Calculated results with some random noise added

Within approximate HSE06, Al on Ga's site next to Li on Ga's site in wurtzite GaN is found to have a fixed-charge binding energy (q = 0) of 0.31 eV.
Within approximate HSE06, Si on La's site next to interstitial H in hexagonal La2O3 (P-3m1) is found to have a binding energy associated with Si_La(+1) + H_i(-1) → Si_La–H_i(0) of 0.13 eV.
Within approximate HSE06, substitutional Sn on the Zn site with the V_Zn defect as its nearest neighbour in wurtzite ZnO is found to have a binding energy in the neutral charge state of 5.83 eV.
Within approximate HSE06, the C-on-Si substitution in the first coordination shell of H at an interstitial site in silicon is found to have a neutral complex dissociation energy of 0.9 eV.
Within approximate HSE06, a hydrogen interstitial beside barium replacing a hafnium atom in m-HfO2 is found to have an energy gain upon Ba_Hf(-2) + H_i(+1) → Ba_Hf–H_i(-1) of 0.89 eV.
Within approximate HSE06, the nearest-neighbour configuration of Hf at a site normally held by Y and Hf on the Y sublattice in cubic Y2O3 (Ia-3) is found to have an energy released by the reaction Hf_Y(0) + Hf_Y(0) → Hf_Y–Hf_Y(0) of 0.62 eV.
Within approximate HSE06, substitutional Zr on the In sublattice next to a vacant O site in bixbyite In2O3 is found to have a binding energy in the neutral charge state of -0.03 eV.
The H_i defect and O occupying one S site side by side in 2H-MoS2 (P63/mmc) was studied in approximate HSE06, where its binding energy (Fermi level at mid-gap) equals 0.84 eV.
Within approximate HSE06, an extra F atom between lattice sites with one Ga atom in place of a host Ge atom as its nearest neighbour in diamond-cubic Ge (Fd-3m) is found to have an equilibrium binding energy at the conduction band's bottom of -0.08 eV.
Mg on Hf's site next to Sr on Hf's site in Hf0.5Zr0.5O2 in hafnia's polar orthorhombic form, with Hf and Zr in alternate (001) planes was studied in approximate HSE06 (remark: the host may rearrange around Mg_Hf–Sr_Hf(-2)), where its stabilization energy of the pair in Mg_Hf(-2) + Sr_Hf(0) → Mg_Hf–Sr_Hf(-2) equals 1.5 eV.
Within approximate HSE06, substitutional F on the O sublattice paired with Na replacing a Sn atom in α-SnO is found to have an energy lowering upon pairing, F_O(+1) + Na_Sn(-1) → F_O–Na_Sn(0) of 0.17 eV.
One Mg atom in place of a host Si atom in the first coordination shell of an extra K atom between lattice sites in α-quartz SiO2 was studied in approximate HSE06 (remark: the host may rearrange around Mg_Si–K_i(+1); Mg_Si–K_i(+1) may not be converged; the host may rearrange around Mg_Si(0)), where its reaction energy gain for Mg_Si(0) + K_i(+1) → Mg_Si–K_i(+1) equals 1.81 eV.
Within approximate HSE06, Cl in place of one C atom next to a N atom occupying a C site in 4H-SiC is found to have a binding energy (positive if they attract) (Cl_C(-1) + N_C(+1) → Cl_C–N_C(0)) of 0.55 eV.
The La_Zr-Y_Zr complex in monoclinic ZrO2 (P21/c) was studied in approximate HSE06, where its binding energy (positive if they attract) (between neutral defects) equals 1.07 eV.
A complex of silicon on the arsenic site and a H_i interstitial in zinc-blende GaAs was studied in approximate HSE06, where its binding energy (positive if they attract) (between neutral defects) equals 2.12 eV.
Within approximate HSE06, C on S's site next to Mo on W's site in 2H-WS2 (P63/mmc) is found to have a fixed-charge binding energy for C_S(-1) + Mo_W(0) → C_S–Mo_W(-1) of -0.74 eV.